Surrogate-model predictions

Compound; Theory; Remark; Work of separation [J/m²]
monoclinic Ni₃Sn₄ (100) on trigonal MgI₂ (011̄1); estimated r2SCAN+rVV10; this method failed a lab check: work of separation; 0.82
cubic ScAl₃ (110) on tetragonal Ta₂Se (001); estimated r2SCAN+rVV10; -; 0.94
cubic Pd₃Sn (100) on trigonal TiS₂ (0001); estimated r2SCAN+rVV10; this method failed a lab check: work of separation; 1.73
tetragonal Cu₂ZnGeSe₄ (101) on cubic CsCl (110); estimated r2SCAN+rVV10; -; 0.27
P63/mmc Ti2GaC(0001) on P-421c Pd4S(110); estimated r2SCAN+rVV10; -; 4.97
Be (0001) on ZrSi₂ (001) (C49 type); estimated r2SCAN+rVV10; this method has passed no lab check, and failed one on pairs that react; 2.29
TaN (101̄1) [P6̄2m] on tetragonal MgF₂ (100); estimated r2SCAN+rVV10; this method failed a lab check: work of separation; 0.94
P6222 TaGe2(10-11) on Pm-3m HoRh(110); estimated r2SCAN+rVV10; -; 2.96
L12 VRh₃ (110) on monoclinic MoO₂ (101̄); estimated r2SCAN+rVV10; -; 2.88
P4mm PbTiO3(100) on Cmc21 Bi2GeO5(110); estimated r2SCAN+rVV10; -; 1.38
orthorhombic Pd₃B (001) on bcc Mo (110); estimated r2SCAN+rVV10; -; 4.26
AlB2-type YSi₂ (101̄0) on hexagonal Cd (0001); estimated r2SCAN+rVV10; -; 0.99